{"compound": "Rh₄Sb₃Pt₅", "space_group": "R3", "method": "ML-r2SCAN", "estimated energy gap [eV]": 0.0}
{"compound": "amorphous Ga53In47 oxide", "method": "ML-r²SCAN+rVV10", "remark": "a learned potential made the glass", "mass density [g/cm³]": 6.1}